Values estimated by a neural network for known or invented materials (not first-principles results).

formula & space group & theory & modulus of elasticity in shear [GPa] \\
\hline
Hf4Nb11Ga2Pd18W5 & P3m1 & ML-r2SCAN meta-GGA & 78 \\